Machine-learning estimates, not calculations

| formula | functional | remark | work of separation [J/m²] |
|---|---|---|---|
| P4/nmm ThOTe(001)/R-3m LiCoO2(10-14) stack | surrogate r²SCAN+rVV10 | - | 0.51 |
| I4<sub>1</sub>/amd Sn(101)/Pnma IrSi(101) interface | surrogate r²SCAN+rVV10 | - | 2.06 |
| Fm-3m Pt(111)/P-62m Pt<sub>2</sub>Ge(10-11) interface | surrogate r²SCAN+rVV10 | - | 3.3 |
| Pnma Cr<sub>3</sub>C(011)/P6<sub>3</sub>/mmc Zr(10-10) interface | surrogate r²SCAN+rVV10 | - | 4.49 |
| Fm-3m Au(100)/P6<sub>3</sub>mc MoN(11-20) interface | surrogate r²SCAN+rVV10 | - | 2.65 |
| P63/mmc Ti2AlN(0001) on Fm-3m NiSi2(111) | surrogate r²SCAN+rVV10 | - | 4.21 |
| P-4m2 InGaSb<sub>2</sub>(100) [zincblende (110)]/I-42m Cu<sub>2</sub>HgSiTe<sub>4</sub>(001) interface | surrogate r²SCAN+rVV10 | - | 0.46 |
| P6<sub>3</sub>/mmc Cr<sub>2</sub>AlC(0001)/F-43m AlP(100) interface | surrogate r²SCAN+rVV10 | this method failed a lab check: work of separation | 3.28 |